For the model, Er0.85Hf0.15 gets an ML-estimated workfunction of 2.66 eV.